ML estimates

| Compound | Space group | Case | Functional | Remark | Acceptor ionization energy (-/0) [eV] |
|---|---|---|---|---|---|
| ScAlTeO<sub>6</sub> | P-31c, no. 163 | substitutional Zr impurity at the Sc site | ML-r²SCAN with HSE06 band edges | further charges may be stable | 4.38 |
| NaLaGa<sub>4</sub>S<sub>8</sub> (sodium lanthanum gallium sulfide) | Fddd, no. 70 | substitutional Mg impurity at the Ga site | ML-r²SCAN with HSE06 band edges | further charges may be stable | 0.66 |
| Al17O21N3 | P1 | Fe on Al's site | ML-r²SCAN with HSE06 band edges | further charges may be stable | 2.92 |
| TiO2 | P21/c | Al on Ti's site | ML-hybrid DFT (HSE06) | further charges may be stable | 0.58 |